Machine-learning estimates, not calculations

When a film of Na(110) on delafossite-type PdCoO2(01−11) is calculated with ML-predicted r2SCAN+rVV10 (remark: this method has passed no lab check, and failed one on pairs that react), the work of interfacial separation per unit area is 1.86 J m-2.

We ran ML-predicted r2SCAN+rVV10 on the Ru(0001) (P63/mmc)/Ti3InN(111) (Pm-3m) interface and found that its interface separation energy is 5.01 J m-2.

When P6/mmm SrAg5(0001) on P63/mmc Hf(10-10) is calculated with ML-predicted r2SCAN+rVV10, the interface separation energy is 2.79 J m-2.

When a film of Pb(111) on tugarinovite-type MoO2(−101) is calculated with ML-predicted r2SCAN+rVV10 (remark: this method has passed no lab check, and failed one on pairs that react), the work of interfacial separation per unit area is 0.57 J m-2.

When the DyH2(110) (Fm-3m)/TiSi2(010) (Cmcm) interface is calculated with ML-predicted r2SCAN+rVV10, the interface separation energy is 2.35 J m-2.

We ran ML-predicted r2SCAN+rVV10 on the Sr(10-10) (P63/mmc)/FeCo(110) (Pm-3m) interface and found that its interface separation energy is 2.28 J m-2.

We ran ML-predicted r2SCAN+rVV10 on the HoRh(110) (Pm-3m)/ZrSiO4(110) (I41/amd) interface (remark: this method failed a lab check: work of separation) and found that its interface separation energy is 1.47 J m-2.

When the TaN(11-20) (P-62m)/InN(11-20) (P63mc) interface is calculated with ML-predicted r2SCAN+rVV10 (remark: this method failed a lab check: work of separation), the interface separation energy is 1.01 J m-2.